Machine-learning estimates, not calculations

crystal, space group, system, theory, result
α-SnO, P4/nmm, substitutional Na on the Sn site next to substitutional Fe on the Sn site, estimated HSE06 hybrid DFT, association energy for (Fe_Sn–Na_Sn)′ formed from Fe_Sn× + Na_Sn′ (isolated defects minus complex) 0.14 eV
2H-AlN, -, N self-interstitial next to substitutional Zn on the Al site, surrogate HSE06 hybrid DFT, association energy for (Zn_Al–Nᵢ)•• formed from Zn_Al× + Nᵢ•• (isolated defects minus complex) 1.82 eV
m-ZrO₂, -, substitutional Sr on the Zr site next to substitutional As on the Zr site, ML-HSE06 hybrid DFT, association energy for (As_Zr–Sr_Zr)• formed from As_Zr• + Sr_Zr× (isolated defects minus complex) 0.98 eV
zinc-blende ZnSe, -, substitutional Nb on the Zn site next to substitutional Cl on the Se site, ML-estimated HSE06 hybrid DFT, association energy for (Cl_Se–Nb_Zn)• formed from Cl_Se• + Nb_Zn× (isolated defects minus complex) 0.32 eV
alpha-Al₂O₃, -, substitutional Ti on the Al site next to substitutional P on the O site, estimated HSE06 hybrid DFT, association energy for Fermi level at the conduction band minimum (isolated defects minus complex) -0.2 eV
α-quartz SiO2, P3221, Ca on Si's site next to Sn on Si's site, surrogate HSE06 hybrid DFT, association energy for (Ca_Si–Sn_Si)•• formed from Ca_Si•• + Sn_Si× (isolated defects minus complex) 0.56 eV
cubic CaF₂, -, Ni in an interstitial position next to Li in an interstitial position, ML-predicted HSE06 hybrid DFT, association energy for (Liᵢ–Niᵢ)• formed from Liᵢ• + Niᵢ× (isolated defects minus complex) 0.26 eV
3C-SiC, -, substitutional S on the C site next to substitutional Be on the Si site, ML-estimated HSE06 hybrid DFT, association energy for (Be_Si–S_C)• formed from Be_Si′ + S_C•• (isolated defects minus complex) 2.07 eV
monoclinic HfO₂, -, Hf vacancy next to substitutional N on the O site, surrogate HSE06 hybrid DFT, association energy for (N_O–V_Hf)′′ formed from N_O′ + V_Hf′ (isolated defects minus complex) 2.39 eV
hexagonal La₂O₃, P3̄m1, substitutional Sr on the La site next to substitutional Lu on the La site, ML-HSE06 hybrid DFT, association energy for (Lu_La–Sr_La)′ formed from Lu_La× + Sr_La′ (isolated defects minus complex) 0.09 eV
anatase (TiO₂), -, substitutional Mg on the Ti site next to substitutional F on the O site, ML-predicted HSE06 hybrid DFT, association energy for neutral defects (isolated defects minus complex) 2.68 eV
bixbyite In2O3, Ia-3, interstitial C next to interstitial F, surrogate HSE06 hybrid DFT, association energy for (Cᵢ–Fᵢ)• formed from Cᵢ•• + Fᵢ′ (isolated defects minus complex) 1.22 eV
diamond cubic Si, Fd-3m, interstitial Li next to interstitial Na, ML-HSE06 hybrid DFT, association energy for Fermi level at the conduction band minimum (isolated defects minus complex) 0 eV
alpha-quartz GeO₂, -, substitutional Na on the Ge site next to substitutional N on the O site, ML-estimated HSE06 hybrid DFT, association energy for (N_O–Na_Ge)′ formed from N_O× + Na_Ge′ (isolated defects minus complex) 2.32 eV
molybdenite (MoS₂), P6₃/mmc, Na in an interstitial position next to substitutional I on the S site, estimated HSE06 hybrid DFT, association energy for Fermi level at the conduction band minimum (isolated defects minus complex) -0.43 eV
InGaZnO₄, P2/m, "Li in an interstitial position next to substitutional Ag on the Ga site, ordered alloy structure", estimated HSE06 hybrid DFT, association energy for (Ag_Ga–Liᵢ)• formed from Ag_Ga× + Liᵢ• (isolated defects minus complex) 0.38 eV
ZB InP, -, substitutional W on the In site next to substitutional As on the In site, surrogate HSE06 hybrid DFT, association energy for neutral defects (isolated defects minus complex) 0.4 eV
sinoite (Si₂N₂O), -, substitutional Te on the O site next to substitutional Ba on the Si site, ML-estimated HSE06 hybrid DFT, association energy for (Ba_Si–Te_O)′ formed from Ba_Si′ + Te_O× (isolated defects minus complex) 2.11 eV
CuAu-I ordered InGaAs₂, -, "substitutional Zr on the Ga site next to substitutional Ge on the Ga site, ordered alloy structure", surrogate HSE06 hybrid DFT, association energy for neutral defects (isolated defects minus complex) -0.26 eV
beta-Ga2O3, C2/m, P on O's site next to Sr on Ga's site, estimated HSE06 hybrid DFT, association energy for neutral defects (isolated defects minus complex) 2.17 eV
zinc-blende SiGe, F4̄3m, "F in an interstitial position next to substitutional Al on the Si site, ordered alloy structure", ML-predicted HSE06 hybrid DFT, association energy for neutral defects (isolated defects minus complex) 1.36 eV
antiferrodistortive SrTiO₃, -, substitutional W on the Sr site next to substitutional La on the Sr site, ML-HSE06 hybrid DFT, association energy for Fermi level in the middle of the gap (isolated defects minus complex) -0.07 eV
zinc-blende GaAs, F-43m, Cl on As's site next to N on As's site, surrogate HSE06 hybrid DFT, association energy for neutral defects (isolated defects minus complex) 0.38 eV
rock-salt MgO, -, Be in an interstitial position next to substitutional F on the O site, ML-estimated HSE06 hybrid DFT, association energy for neutral defects (isolated defects minus complex) 0.68 eV